Machine-learning estimates, not calculations

compound & theory & remark & ideal work of separation (W_sep) [J/m²] \\
\hline
TiW(110) [bcc (110)]/FeNi3(100) & ML-estimated r2SCAN+rVV10 & - & 5.92 \\
Sb(0001)/PrB6(111) & ML-estimated r2SCAN+rVV10 & - & 0.54 \\
Pt2Si(101)/Pd3Te2(021) & ML-estimated r2SCAN+rVV10 & - & 2.3 \\
BaMgF4(010)/orthorhombic CaSnO3(010) & ML-estimated r2SCAN+rVV10 & - & 0.76 \\
BaNb7O9(001)/Ag2SO4(001) & ML-estimated r2SCAN+rVV10 & this method failed a lab check: work of separation & 1.14 \\
ThRh3(110)/CoGe2(110) & ML-estimated r2SCAN+rVV10 & - & 4.25 \\
DyH2(110)/GaGeTe(0001) & ML-estimated r2SCAN+rVV10 & this method failed a lab check: work of separation & 0.6 \\
LaSn3(100)/YAg(100) & ML-estimated r2SCAN+rVV10 & - & 2.65 \\